the Al(100)/1L MoSi2N4 junction was studied in ML-r2SCAN+rVV10, where its work of adhesion W_adh for rigid separation equals 0.30 J/m². Within ML-r2SCAN+rVV10, the As(0001)/1L h-BN junction is found to have a work of adhesion W_adh for rigid separation of 0.24 J/m². the Rh(100)/1L BiOI junction was studied in ML-r2SCAN+rVV10, where its work of adhesion W_adh for rigid separation equals 1.04 J/m². the Ni(111)/1L ZrSe2 junction was studied in ML-r2SCAN+rVV10, where its work of adhesion W_adh for rigid separation equals 1.33 J/m². the Re(0001)/1L h-BN junction was studied in ML-r2SCAN+rVV10, where its work of adhesion W_adh for rigid separation equals 0.89 J/m². Within ML-r2SCAN+rVV10, the ZrTe2/1L SnS2 junction is found to have a work of adhesion W_adh for rigid separation of 0.22 J/m². monolayer MoSSe (Se side down) on Ti(10-10) was studied in ML-r2SCAN+rVV10, where its work of adhesion W_adh for rigid separation equals 2.78 J/m². monolayer BiOBr on Cu(110) was studied in ML-r2SCAN+rVV10, where its work of adhesion W_adh for rigid separation equals 0.55 J/m². the Pt3Sn(111)/1L phosphorene junction was studied in ML-r2SCAN+rVV10, where its work of adhesion W_adh for rigid separation equals 2.09 J/m². Within ML-r2SCAN+rVV10, the VTe2/1L BiOCl junction is found to have a work of adhesion W_adh for rigid separation of 0.22 J/m². Within ML-r2SCAN+rVV10, the Mg(0001)/1L SnS2 junction is found to have a work of adhesion W_adh for rigid separation of 7.94 J/m². Within ML-r2SCAN+rVV10, the MoSi2(110)/1L BiOCl junction is found to have a work of adhesion W_adh for rigid separation of 0.50 J/m². Within ML-r2SCAN+rVV10, monolayer SnO on Rh(111) is found to have a work of adhesion W_adh for rigid separation of 2.33 J/m². the TiS2/1L α-In2Se3 (tetrahedral In down) junction was studied in ML-r2SCAN+rVV10, where its work of adhesion W_adh for rigid separation equals 0.24 J/m². Within ML-r2SCAN+rVV10, the ZrSiTe/1L MoSSe (Se side down) junction is found to have a work of adhesion W_adh for rigid separation of 0.29 J/m². Within ML-r2SCAN+rVV10, the Ti3C2Cl2/1L α-In2Se3 (tetrahedral In down) junction is found to have a work of adhesion W_adh for rigid separation of 0.22 J/m².